Machine-learning estimates, not calculations

Formula	Method	Remark	Interfacial work of separation [J/m^2]
Ag(001) on AlN(10−10) (wurtzite structure)	ML-estimated r2SCAN+rVV10	this method failed its lab check	1.5